Crystal; Theory; Remark; Result
glassy Te65Se31Si4; ML-r2SCAN+rVV10; a learned potential made the glass; E_form 0.07 eV/atom
HfB2 (10-11) on ZrN (100); ML-r2SCAN+rVV10; this method failed a lab check; work of separation per unit area 2.47 J/m2
Pt (111)/HfN (001) stack; ML-r2SCAN+rVV10; this method failed a lab check; interface separation energy 4.50 J/m2
glassy Te29Ta28As22Se21; ML-r²SCAN; a learned potential made the glass; ε(0) 19.4